Predictions of a model fitted to DFT for real and hypothetical materials (not simulated directly):

Compound & Symmetry & Functional & Remark & Highest phonon wavenumber at q = 0 (without LO–TO splitting) [cm-1] \\
\hline
manganochromite (manganese chromite) & - & ML-r2SCAN+U & without LO-TO splitting & 675 \\
Cd2Si2SbP3 & C2 & ML-r2SCAN+rVV10 & without LO-TO splitting & 470 \\
GeMg$_{2}$O$_{16}$TiV$_{4}$ & P$\bar{1}$ & ML-DFT-r2SCAN & without LO-TO splitting & 987 \\
WGe & Cm & ML-DFT-r2SCAN & without LO-TO splitting & 287 \\